# Learned estimates of DFT results

Crystal	Space group	Method	Remark	Result
triclinic C13H14ClN5	P-1, triclinic	ML-r2SCAN+rVV10	-	hole mass 9 m_e
amorphous Ge–As–Te–Se (24 at.% Ge, 29 at.% As, 28 at.% Te and 19 at.% Se)	-	ML-r2SCAN+rVV10	a learned potential made the glass	energy of formation 0.0 eV per atom